Surrogate-model predictions

monoclinic ordered Hf0.5Zr0.5O2 (Pc, monoclinic), phosphorus–rhenium complex (P_Zr–Re_Zr), chemically ordered alloy / estimated DFT-HSE06 (remark: shallow levels aren't counted) / transition level (5−/4−) above E_v: 5.27 eV
β-Ga2O3 (C2/m), Al on Ga's site next to Si on O's site / ML-estimated DFT-HSE06 / binding energy E_b (energy cost of separating the pair) for Al_Ga[0] + Si_O[2−] → (Al_Ga-Si_O)[2−]: -0.27 eV
α-quartz SiO2 (P3221), Nb on Si's site next to Sc on Si's site / surrogate DFT-HSE06 (remark: shallow levels aren't counted) / acceptor level (−/0) above E_v: 5.56 eV
diamond cubic silicon, arsenic–iron complex (As_Si–Fe_i) / ML-estimated DFT-HSE06 (remark: shallow levels aren't counted) / donor level (0/+) above E_v: 1.05 eV
zinc-blende boron arsenide, boron-vacancy-assisted migration of boron-site titanium, q = 0 / ML-estimated DFT-r2SCAN / migration barrier: 3.96 eV
4H-silicon carbide (P6_3mc, hexagonal), boron–fluorine complex (B_Si–F_i) / ML-estimated DFT-HSE06 (remark: shallow levels aren't counted) / transition level (2−/0) above E_v: 2.16 eV
wurtzite zinc oxide, gallium–germanium complex (Ga_Zn–Ge_Zn) / ML-predicted DFT-HSE06 / binding energy E_b (energy cost of separating the pair) for Ga_Zn[+] + Ge_Zn[2+] → (Ga_Zn-Ge_Zn)[3+]: -0.94 eV
hexagonal La2O3 (P-3m1), interstitial H next to interstitial N / surrogate DFT-HSE06 / binding energy E_b (energy cost of separating the pair) for Fermi level at the conduction band minimum: 0.17 eV
cubic carbon (C) (Fd-3m, cubic), fluorine–phosphorus complex (F_C–P_C) / surrogate DFT-HSE06 (remark: shallow levels aren't counted) / triple donor level (2+/3+) below E_c: 5.17 eV
wurtzite gallium nitride (P6_3mc, hexagonal), rhenium–tin complex (Re_Ga–Sn_Ga) / ML-predicted DFT-HSE06 / binding energy E_b (energy cost of separating the pair) for Re_Ga[+] + Sn_Ga[+] → (Re_Ga-Sn_Ga)[2+]: -0.39 eV
Y3Al5O12 (Ia-3d), Ge migration by the interstitial mechanism, garnet, charge -2 / ML-DFT-HSE06 / migration barrier: 0.91 eV
anatase titanium dioxide, strontium–sodium complex (Sr_Ti–Na_i) / surrogate DFT-HSE06 / binding energy E_b (energy cost of separating the pair) for Sr_Ti[+] + Na_i[+] → (Sr_Ti-Na_i)[2+]: 0.06 eV
InGaZnO4 (P2/m), Ca on In's site next to Ca on Zn's site, an ordered alloy / ML-predicted DFT-HSE06 / binding energy E_b (energy cost of separating the pair) for Ca_In[−] + Ca_Zn[0] → (Ca_In-Ca_Zn)[−]: 0.01 eV
diamond-cubic germanium, P_i migration, q = +1 / ML-predicted DFT-r2SCAN / migration barrier: 0.47 eV
wurtzite BeO (P63mc), N on O's site next to Zr on Be's site / ML-DFT-HSE06 / binding energy E_b (energy cost of separating the pair) for N_O[−] + Zr_Be[2+] → (N_O-Zr_Be)[+]: 2.56 eV
m-hafnium oxide, barium–manganese complex (Ba_Hf–Mn_i) / ML-DFT-HSE06 / binding energy E_b (energy cost of separating the pair) for Ba_Hf[2−] + Mn_i[3+] → (Ba_Hf-Mn_i)[+]: 2.09 eV
rutile SnO2 (P42/mnm), Sb on Sn's site next to interstitial F / estimated DFT-HSE06 / binding energy E_b (energy cost of separating the pair) for Sb_Sn[+] + F_i[0] → (Sb_Sn-F_i)[+]: -0.01 eV
cubic cuprous oxide (Cu2O) (Pn-3m, cubic), barium–iron complex (Ba_Cu–Fe_i) / ML-DFT-HSE06 / binding energy E_b (energy cost of separating the pair) for Ba_Cu[+] + Fe_i[0] → (Ba_Cu-Fe_i)[+]: 0 eV
α-alumina (R-3c, rhombohedral), carbon–vacancy complex (C_O–V_Al) / ML-estimated DFT-HSE06 (remark: shallow levels aren't counted) / transition level (−/+) above E_v: 3.09 eV
rutile germanium dioxide, bromine–scandium complex (Br_O–Sc_Ge) / ML-estimated DFT-HSE06 (remark: shallow levels aren't counted) / triple donor level (2+/3+) below E_c: 3.6 eV
2H-tungsten diselenide (P6_3/mmc, hexagonal), carbon–carbon complex (C_Se–C_Se) / ML-DFT-HSE06 / binding energy E_b (energy cost of separating the pair) for C_Se[0] + C_Se[0] → (C_Se-C_Se)[0]: 1.04 eV
monoclinic zirconia, Na_i migration, q = +1 / estimated DFT-r2SCAN / migration barrier: 2.34 eV
zinc-blende gallium phosphide, C_i migration, q = -1 / estimated DFT-r2SCAN / migration barrier: 0.96 eV
bixbyite scandium oxide, Mo_i migration, q = +3 / ML-predicted DFT-HSE06 / migration barrier: 2.34 eV